Output of a DFT surrogate for known or invented materials (not simulated directly)

Task: estimate the ML-r2SCAN result for Y4RhBi (space group P21/m).
Answer: electron-phonon resistivity at 300 K 161 μΩ cm

Task: estimate the ML-r2SCAN result for Ga4Pd6La (space group P-6m2, no. 187) (remark: without LO-TO splitting).
Answer: highest-frequency Γ mode without LO–TO splitting 222 cm-1

Q: What does ML-HSE06 give for Ba3La4O9 (space group R3)?
A: The high-frequency dielectric constant is 3.72.

Q: What does ML-r2SCAN+rVV10 give for non-crystalline Ge12S88 (remark: a learned potential made the glass)?
A: The Young's modulus (Y) is 10.6 GPa.

Task: estimate the ML-r2SCAN+rVV10 result for W2C(101) on GeSe(100) (remark: this method failed a lab check).
Answer: work per unit area to separate the interface into two free surfaces 2.37 J/m^2

Task: estimate the ML-r2SCAN+rVV10 with HSE06 band edges result for Bi(0001)/zircon-structured ZrSiO4(100).
Answer: n-type Schottky barrier 1.91 eV

Q: What does ML-HSE06 + spin-orbit coupling give for the In0.4375Al0.5625As0.8125P0.1875/Al0.6875Ga0.3125As0.5Sb0.5 heterojunction, coherently strained to (001)-oriented InAs (remark: this method failed a lab check)?
A: The conduction band offset Ec(Al0.6875Ga0.3125As0.5Sb0.5) − Ec(In0.4375Al0.5625As0.8125P0.1875) is 0.37 eV.

Task: estimate the ML-HSE06 result for C26H48N2O4 (space group P-1, no. 2).
Answer: predicted electronic band gap 5.09 eV

Task: estimate the ML-HSE06 result for a Mg dopant on an Al site in AlAgGe2O6 (space group C2/c, no. 15) (remark: further charges may be stable).
Answer: E(+/0) - E_VBM 0.01 eV

Task: estimate the ML-r2SCAN result for AlMn2NbB4 (space group Pmmm, no. 47).
Answer: E_form -0.53 eV/atom

Q: What does ML-r2SCAN give for the Ca28Sr4Si7GeN32(011) surface (space group P1, no. 1) (from the bulk band edges)?
A: The VBM depth below vacuum is 2.61 eV.

Task: estimate the ML-r2SCAN+rVV10 with HSE06 band edges result for the trigonal SiO2(10-10)/YNiBi(100) heterointerface.
Answer: valence band offset Ev(SiO2) − Ev(YNiBi) -4.94 eV

Task: estimate the ML-r2SCAN result for Be2Fe3Gd (space group P6/mmm, no. 191).
Answer: bulk modulus K 111 GPa

Task: estimate the ML-r2SCAN+rVV10 result for non-crystalline Zn0.48Ge0.35W0.17O1.69 (remark: a learned potential made the glass).
Answer: Young's modulus (Y) 66 GPa

Task: estimate the ML-r2SCAN+rVV10 result for the silver(I) dicyanamide(001) surface (space group Pnma, no. 62).
Answer: VBM depth below vacuum 6.40 eV

Task: estimate the ML-r2SCAN result for non-crystalline Si0.71Nb0.15Ta0.14O2.145 (remark: a learned potential made the glass).
Answer: per-atom formation energy -2.90 eV/atom